Calculated results with some random noise added

monoclinic HfO2, substitutional Lu on the Hf sublattice paired with Nb replacing a Hf atom by approximate HSE06 → binding energy of the pair in charge state -2 -0.21 eV